| Formula | Theory | Remark | Modulus of elasticity [GPa] |
|---|---|---|---|
| a-Al15.2Hf11.8P7.6O65.4 | ML-r2SCAN+rVV10 | a learned potential made the glass | 113 |
| NiIrP amorphous alloy (atomic ratio Ni:Ir:P = 59:28:13) | ML-r2SCAN | a learned potential made the glass; the modulus is about 15% above a fully relaxed glass's | 134 |
| a-AsSbTeSe (atomic ratio As:Sb:Te:Se = 7:13:45:35) | ML-r2SCAN+rVV10 | a learned potential made the glass | 18 |
| a-Hf30.6Al2Si1O66.3 | ML-r2SCAN+rVV10 | a learned potential made the glass | 150 |
| a-Bi16.5Si13.4Nb5.3O64.8 | ML-r2SCAN+rVV10 | a learned potential made the glass | 57 |
| a-AsTeSe (atomic ratio As:Te:Se = 23:22:55) | ML-r2SCAN+rVV10 | a learned potential made the glass | 15 |
| a-Y–Zr–Mg–O–N (40.8 at.% Y, 4.3 at.% Zr, 2.4 at.% Mg, 13.1 at.% O and 39.4 at.% N) | ML-r2SCAN+rVV10 | a learned potential made the glass | 105 |
| amorphous Ti38Y31Zr15Ge16 oxide | ML-r2SCAN+rVV10 | a learned potential made the glass | 115 |
| amorphous Ti32Ta68 | ML-r2SCAN | a learned potential made the glass; the modulus is about 15% above a fully relaxed glass's | 114 |
| a-Sn18.9Al14.1Zn4.1O63 | ML-r2SCAN+rVV10 | a learned potential made the glass | 141 |
| a-Zr24.8Mg12.8O62.4 | ML-r2SCAN+rVV10 | a learned potential made the glass | 137 |
| FeZrPdCu amorphous alloy (atomic ratio Fe:Zr:Pd:Cu = 72:12:9:7) | ML-r2SCAN | a learned potential made the glass; the modulus is about 15% above a fully relaxed glass's | 119 |
| a-Si–Sr–B–O–N (26 at.% Si, 8.2 at.% Sr, 4.7 at.% B, 48.9 at.% O and 12.2 at.% N) | ML-r2SCAN+rVV10 | a learned potential made the glass | 74 |
| a-Sc28.1Ge7.7Y2.7O61.5 | ML-r2SCAN+rVV10 | a learned potential made the glass | 124 |
| a-Hf–Mg–O–N (24.4 at.% Hf, 15.6 at.% Mg, 51.7 at.% O and 8.4 at.% N) | ML-r2SCAN+rVV10 | a learned potential made the glass | 146 |
| a-ZnSbSe (atomic ratio Zn:Sb:Se = 8:56:36) | ML-r2SCAN+rVV10 | a learned potential made the glass | 28 |
| a-BaSi (atomic ratio Ba:Si = 59:41) | ML-r2SCAN | a learned potential made the glass; the modulus is about 15% above a fully relaxed glass's | 25 |
| a-Hf25.9Si4.1La4.1O66 | ML-r2SCAN+rVV10 | a learned potential made the glass | 127 |
| a-Pb19.2Ba8.6Si7.8W5.3O59.2 | ML-r2SCAN+rVV10 | a learned potential made the glass | 34 |
| a-Al–O–N (45 at.% Al, 30.3 at.% O and 24.8 at.% N) | ML-r2SCAN+rVV10 | a learned potential made the glass | 198 |
| a-GaGeTeSe (atomic ratio Ga:Ge:Te:Se = 16:62:16:6) | ML-r2SCAN+rVV10 | a learned potential made the glass | 63 |
| a-Si–Hf–Zr–O–N (30.8 at.% Si, 4.8 at.% Hf, 4.4 at.% Zr, 20.4 at.% O and 39.6 at.% N) | ML-r2SCAN+rVV10 | a learned potential made the glass | 174 |
| FeCrB amorphous alloy (atomic ratio Fe:Cr:B = 63:24:13) | ML-r2SCAN | a learned potential made the glass; the modulus is about 15% above a fully relaxed glass's | 148 |
| CoTiBP amorphous alloy (atomic ratio Co:Ti:B:P = 65:6:20:9) | ML-r2SCAN | a learned potential made the glass; the modulus is about 15% above a fully relaxed glass's | 187 |
| amorphous As80Bi15In5 oxide | ML-r2SCAN+rVV10 | a learned potential made the glass | 46 |
| a-CoMgTaSi (atomic ratio Co:Mg:Ta:Si = 22:19:14:45) | ML-r2SCAN | a learned potential made the glass; the modulus is about 15% above a fully relaxed glass's | 141 |
| a-InAgTeSe (atomic ratio In:Ag:Te:Se = 40:25:23:12) | ML-r2SCAN+rVV10 | a learned potential made the glass | 38 |
| amorphous Si42B22Nb36 | ML-r2SCAN | a learned potential made the glass; the modulus is about 15% above a fully relaxed glass's | 187 |
| a-GeSiSe (atomic ratio Ge:Si:Se = 35:26:39) | ML-r2SCAN+rVV10 | a learned potential made the glass | 44 |
| ZrCu amorphous alloy (atomic ratio Zr:Cu = 53:47) | ML-r2SCAN | a learned potential made the glass; the modulus is about 15% above a fully relaxed glass's | 77 |
| a-Si27Y6.6Al1O65.4 | ML-r2SCAN+rVV10 | a learned potential made the glass | 72 |
| a-SiB21N3 (2.803 g/cm3) | ML-r2SCAN+rVV10 | a learned potential made the glass | 442 |